Machine-learning estimates, not calculations

With ML-estimated r2SCAN+rVV10, we obtain for dicalcium silicate (100) with a PdGa (110) overlayer (remark: this method failed a lab check: work of separation) a W_sep of 1.24 J/m2.

With ML-estimated r2SCAN+rVV10, we obtain for indium bismuthide (001) with a dihafnium sulfide (0001) overlayer a W_sep of 2.25 J/m2.

With ML-estimated r2SCAN+rVV10, we obtain for CdZnTe₂ (112) [zincblende (110)] with a cubic zinc sulfide (110) overlayer a W_sep of 0.27 J/m2.

With ML-estimated r2SCAN+rVV10, we obtain for cadmium diphosphide (100) with a vanadium nitride (100) overlayer (remark: this method failed a lab check: work of separation) a W_sep of 0.75 J/m2.

Calculations on tricalcium tungstate (010) with a TbMg (100) overlayer with ML-estimated r2SCAN+rVV10 (remark: this method failed a lab check: work of separation) yield a W_sep of 2.28 J/m2.

Calculations on VIr₃ (100) with a Cr₅B₃ (001) overlayer with ML-estimated r2SCAN+rVV10 yield a W_sep of 7.18 J/m2.

With ML-estimated r2SCAN+rVV10, we obtain for AuSn (101̄1) with a Nb₆C₅ (021) overlayer a W_sep of 2.16 J/m2.

Calculations on Pm-3m Cu3Au(100) on I4/mcm Nb5Ge3(110) with ML-estimated r2SCAN+rVV10 yield a W_sep of 3.63 J/m2.

With ML-estimated r2SCAN+rVV10, we obtain for gallium phosphate (0001) with a disilicon dinitride oxide (100) overlayer a W_sep of 1.64 J/m2.

With ML-estimated r2SCAN+rVV10, we obtain for Cmcm ZrSi(111) on I-42d CuAlSe2(103) (remark: this method failed a lab check: work of separation) a W_sep of 1.49 J/m2.

Calculations on aluminum nitride (101̄0) with a platinum diselenide (0001) overlayer with ML-estimated r2SCAN+rVV10 (remark: this method failed a lab check: work of separation) yield a W_sep of 0.61 J/m2.

With ML-estimated r2SCAN+rVV10, we obtain for cesium lead fluoride (100) with an iridium monosilicide (101) overlayer (remark: this method failed a lab check: work of separation) a W_sep of 0.9 J/m2.

Calculations on YRh₂ (111) with a zirconium dodecaboride (111) overlayer with ML-estimated r2SCAN+rVV10 yield a W_sep of 5.56 J/m2.

Calculations on beryllium sulfide (110) with an indium borate (101̄1) overlayer with ML-estimated r2SCAN+rVV10 yield a W_sep of 1.12 J/m2.

With ML-estimated r2SCAN+rVV10, we obtain for barium nickelate (101̄0) with a gallium phosphate (101̄0) overlayer a W_sep of 0.48 J/m2.

Calculations on strontium titanate (100) with a hafnium triselenide (001) overlayer with ML-estimated r2SCAN+rVV10 yield a W_sep of 0.43 J/m2.

With ML-estimated r2SCAN+rVV10, we obtain for titanium disilicide (001) (C49 structure) covered by vanadium (110) (remark: this method has passed no lab check, and failed one on pairs that react) a W_sep of 4.16 J/m2.

With ML-estimated r2SCAN+rVV10, we obtain for rubidium fluoride (100) with a HoHg (110) overlayer (remark: this method failed a lab check: work of separation) a W_sep of 0.57 J/m2.

With ML-estimated r2SCAN+rVV10, we obtain for Ge₄As₂Te₇ (0001) with an AlB2-type yttrium disilicide (112̄0) overlayer (remark: this method failed a lab check: work of separation) a W_sep of 0.6 J/m2.

Calculations on rhodium (111) with a manganese bismuth (101̄0) overlayer with ML-estimated r2SCAN+rVV10 yield a W_sep of 2.88 J/m2.

With ML-estimated r2SCAN+rVV10, we obtain for R-3m Sb2Te3(0001) on R-3m Sb2Te2Se(0001) a W_sep of 0.33 J/m2.

With ML-estimated r2SCAN+rVV10, we obtain for dicalcium germanide (011) with an aluminum (111) overlayer (remark: this method failed a lab check: work of separation) a W_sep of 1.21 J/m2.

Calculations on germanium monosulfide (100) with a FeNi₃ (100) overlayer with ML-estimated r2SCAN+rVV10 (remark: this method failed a lab check: work of separation) yield a W_sep of 2.2 J/m2.

Calculations on P6/mmm TiB2(0001) on Fm-3m Au(111) with ML-estimated r2SCAN+rVV10 yield a W_sep of 4.7 J/m2.

Calculations on BaCu₄S₃ (010) with a Ti₂Se (010) overlayer with ML-estimated r2SCAN+rVV10 (remark: this method failed a lab check: work of separation) yield a W_sep of 1.38 J/m2.

With ML-estimated r2SCAN+rVV10, we obtain for molybdenum monocarbide (101̄0) with a Ti₄O₅ (001) overlayer a W_sep of 4.92 J/m2.

Calculations on potassium zinc fluoride (100) with a Gd₃BiO₃ (100) overlayer with ML-estimated r2SCAN+rVV10 yield a W_sep of 1.14 J/m2.

Calculations on tantalum diarsenide (101̄) with a lead (100) overlayer with ML-estimated r2SCAN+rVV10 yield a W_sep of 0.91 J/m2.

Calculations on R3m BaTiO3(11-20) on Fd-3m ZnAl2O4(110) with ML-estimated r2SCAN+rVV10 yield a W_sep of 2.77 J/m2.

With ML-estimated r2SCAN+rVV10, we obtain for I-4 ZnGa2S4(100) on Fm-3m SrO(100) a W_sep of 0.37 J/m2.

Calculations on yttrium orthosilicate (1̄11) (X2 oxyorthosilicate structure) covered by vanadium (110) with ML-estimated r2SCAN+rVV10 (remark: this method failed a lab check: a work of adhesion's change between two substrates) yield a W_sep of 1.59 J/m2.

With ML-estimated r2SCAN+rVV10, we obtain for Ca₄As₂O (001) with a titanium aluminide (001) overlayer (remark: this method failed a lab check: work of separation) a W_sep of 1.41 J/m2.